Calculated results with some random noise added

Task: estimate the approximate HSE06 result for Si_Ga–V_Ga in IGZO (P2/m, monoclinic) (an ordered alloy) (remark: Si_Ga–v_Ga can rearrange into a lower defect; v_Ga can rearrange into a lower defect).
Answer: complex binding energy (positive if bound) for (Si_Ga-V_Ga)^{-2} formed from Si_Ga^{+1} + V_Ga^{-3} 1.65 eV

Q: What does approximate HSE06 give for Lu_Hf–Zr_Hf in m-hafnium oxide?
A: The E(0/-1) - E_VBM is 0.4 eV.

Q: What does approximate HSE06 give for the Mg_B defect in c-boron nitride?
A: The E_CBM - E(0/-1) is 5.24 eV.

Task: estimate the approximate r2SCAN result for Hf_i migration in germanium dioxide (P4_2/mnm, tetragonal) (rutile, charge state +2) (remark: At the lowest form or the saddle a carrier is only weakly bound, and spreads over much of the supercell).
Answer: (0 0 1) in-plane migration barrier 2.97 eV

Task: estimate the approximate HSE06 result for Zr_Y–O_i in bixbyite yttrium oxide.
Answer: E_CBM - E(+1/-1) 3.33 eV

Q: What does approximate HSE06 give for Mg on Si's site next to a vacancy of N in beta-Si3N4 (P63/m)?
A: The complex binding energy (positive if bound) for EF at the VBM is 2.68 eV.

Task: estimate the approximate r2SCAN result for vacancy-assisted diffusion of substitutional Al on Ti sites in titanium dioxide (I4_1/amd, tetragonal) (anatase, charge state -5) (remark: The guest and the vacancy have formal charges of one sign, so they may repel, and be kept together only by the definition).
Answer: (1 0 -1) in-plane migration barrier 2.15 eV

Q: What does approximate HSE06 give for Ca_La–N_O in rhombohedral lanthanum aluminate (R-3c, rhombohedral)?
A: The complex binding energy (positive if bound) for (Ca_La-N_O)^{+2} formed from Ca_La^{-1} + N_O^{+3} is 0.82 eV.

Task: estimate the approximate HSE06 result for Ni migration by the vacancy mechanism in CaF2 (Fm-3m) (fluorite-type, on Ca's site, paired with a vacancy of Ca, charge -2, unpaired electrons: 2).
Answer: barrier to long-range migration in three dimensions 1.55 eV

Q: What does approximate HSE06 give for N on C's site next to interstitial C in C (Fd-3m)?
A: The E_CBM - E(+1/0) is 4.5 eV.

Task: estimate the approximate HSE06 result for Ga_Si–C_i in 4H-silicon carbide (P6_3mc, hexagonal) (remark: at or just beyond a band edge in HSE06).
Answer: E(+3/+1) - E_VBM 0.32 eV

Q: What does approximate HSE06 give for C_S–Nb_W in 2H-tungsten disulfide?
A: The complex binding energy (positive if bound) for (C_S-Nb_W)^{-2} formed from C_S^{-1} + Nb_W^{-1} is -0.84 eV.

Task: estimate the approximate HSE06 result for Al on Si's site next to Ti on Hf's site in HfSiO4 (I41/amd).
Answer: complex binding energy (positive if bound) for neutral pair from neutral constituents -0.25 eV

Q: What does approximate HSE06 give for H_i–O_i in c-indium oxide?
A: The complex binding energy (positive if bound) for (H_i-O_i)^{-1} formed from H_i^{+1} + O_i^{-2} is 1.28 eV.

Task: estimate the approximate HSE06 result for Al_Zr–Mg_Zr in monoclinic zirconia (P2_1/c, monoclinic) (remark: the host may rearrange around Al_Zr–Mg_Zr(+2); the host may rearrange around Al_Zr(+1); the host may rearrange around Mg_Zr(+1)).
Answer: complex binding energy (positive if bound) for (Al_Zr-Mg_Zr)^{+2} formed from Al_Zr^{+1} + Mg_Zr^{+1} 0.75 eV

Task: estimate the approximate HSE06 result for F_O–V_O in beta-gallium oxide.
Answer: complex binding energy (positive if bound) for neutral pair from neutral constituents 0.15 eV

Q: What does approximate HSE06 give for Ti_Mo–V_Mo in 2H-molybdenum disulfide (P6_3/mmc, hexagonal)?
A: The E(0/-1) - E_VBM is -0.38 eV.

Task: estimate the approximate HSE06 result for Sc on Ga's site next to interstitial N in wurtzite GaN (P63mc).
Answer: complex binding energy (positive if bound) for (Sc_Ga-N_i)^{0} formed from Sc_Ga^{0} + N_i^{0} 0.85 eV

Q: What does approximate HSE06 give for N_O–Si_Al in theta-alumina?
A: The complex binding energy (positive if bound) for neutral pair from neutral constituents is 4.77 eV.

Task: estimate the approximate r2SCAN result for vacancy-assisted diffusion of substitutional Sn on Ti sites in titanium carbide (Fm-3m, cubic) (rock-salt) (remark: The search reached its limit of time before it had tried every likely hop, so a lower path is likelier than usual; In r2SCAN the search met a form with two or more host atoms on other elements' sites, 4.6 eV under the path's top; The C atoms round a vacancy of Ti can bond to each other in many ways, of which a search meets only some).
Answer: barrier to long-range migration in three dimensions 5.75 eV

Task: estimate the approximate r2SCAN result for Ge migration by the vacancy mechanism in BAs (F-43m) (zinc-blende, on B's site, paired with a vacancy of B, charge -2).
Answer: barrier to long-range migration in three dimensions 3.15 eV

Q: What does approximate r2SCAN give for Co_i migration in tin monoxide (P4/nmm, tetragonal) (tetragonal, charge state +1, unpaired electrons: 2)?
A: The (0 0 1) in-plane migration barrier is 1.02 eV.

Q: What does approximate r2SCAN give for F_i migration in magnesium oxide (Fm-3m, cubic) (rock-salt, charge state -1)?
A: The barrier to long-range migration in three dimensions is 0.55 eV.

Task: estimate the approximate HSE06 result for Bi_Si–Bi_Si in diamond cubic silicon (Fd-3m, cubic).
Answer: E(+1/0) - E_VBM 0.67 eV

Task: estimate the approximate HSE06 result for Ta_Hf–Y_Zr in HZO (Pc, monoclinic) (an ordered alloy).
Answer: complex binding energy (positive if bound) for (Ta_Hf-Y_Zr)^{0} formed from Ta_Hf^{+1} + Y_Zr^{-1} 0.46 eV

Q: What does approximate HSE06 give for Ru migration by the interstitial mechanism in InGaAs2 (P-4m2) (ordered zinc-blende, charge +1, unpaired electrons: 1) (remark: The search reached its limit of time before it had tried every likely hop, so a lower path is likelier than usual)?
A: The (0 0 1) in-plane migration barrier is 1.07 eV.

Task: estimate the approximate r2SCAN result for Sn_i migration in gallium phosphide (F-43m, cubic) (zinc-blende, charge state 0).
Answer: barrier to long-range migration in three dimensions 0.71 eV

Task: estimate the approximate HSE06 result for F_O–F_O in wurtzite beryllium oxide (P6_3mc, hexagonal).
Answer: complex binding energy (positive if bound) for (F_O-F_O)^{-2} formed from F_O^{-1} + F_O^{-1} 0.75 eV

Q: What does approximate r2SCAN give for vacancy-assisted diffusion of substitutional Be on Al sites in aluminum arsenide (F-43m, cubic) (zinc-blende, charge state -4) (remark: The guest and the vacancy have formal charges of one sign, so they may repel, and be kept together only by the definition)?
A: The barrier to long-range migration in three dimensions is 1.84 eV.

Q: What does approximate HSE06 give for N_P–H_i in ZB indium phosphide?
A: The complex binding energy (positive if bound) for EF at the VBM is 1.37 eV.

Task: estimate the approximate HSE06 result for O_N–O_N in wurtzite aluminum nitride.
Answer: complex binding energy (positive if bound) for neutral pair from neutral constituents 1.26 eV

Q: What does approximate r2SCAN give for H_i migration in scandium oxide (Ia-3, cubic) (bixbyite, charge state -1)?
A: The barrier to long-range migration in three dimensions is 1.34 eV.